Machine-learning estimates, not calculations

We ran surrogate r2SCAN+rVV10 on rutile iridium oxide (100) grown on titanium dioxide (101) [P42/mnm] (remark: this method failed a lab check: work of separation) and found that its work of separation is 2.85 J/m2.